At the ML-r2SCAN+rVV10 level, Y4GaSe3 in Cmmm, orthorhombic shows a Drude plasma energy (maximum over directions) of 3.78 eV.
According to ML-r2SCAN, MnRh3Ge2 in P63/mmc, hexagonal has a hyperbolic spectral bandwidth Δ(ħω) of 0.000 eV.